Approximate values from a learned model for real and hypothetical materials (not calculations).

ML-r²SCAN+U run on Y₂As₂O₇ (P1̄), calculated at 300 K finished: lattice thermal conductivity κl in the absence of isotopic disorder = 2.15 W/m-K
ML-r²SCAN+rVV10 run on LiGeSi₂As₃ (Pnma), temperature: 300 finished: r2SCAN-BTE orientationally averaged lattice thermal conductivity at room temperature in the isotopically pure limit = 4.1 W/m-K
ML-r²SCAN run on BiAgMgCO₅ (P2₁/m), calculated at 300 K finished: lattice thermal conductivity κl in the absence of isotopic disorder = 1.88 W/m-K
ML-r²SCAN run on Sr₆MgSnB₆O₁₈ (R3̄) finished: r2SCAN-BTE orientationally averaged lattice thermal conductivity at room temperature in the isotopically pure limit = 2.22 W/m-K